Surrogate-model predictions for possibly hypothetical materials (not first-principles results)

ML-r2SCAN shifted to the HSE06 gap run on Ba2Ni2O(BO3)2 (P-6c2) finished: refractive index at 589 nm (along c) = 1.84
ML-r2SCAN run on LaBa2 (Immm) finished: density = 4.27 g/cm³
ML-r2SCAN+U run on Sr2AsNi2GaO7 (Ima2) finished: distance to the next valence band of its spin = 0.014 eV
ML-r2SCAN run on Ca2Bi2O2S3 (C2/m) finished: vibrational free energy (200 K) = 15.8 meV/atom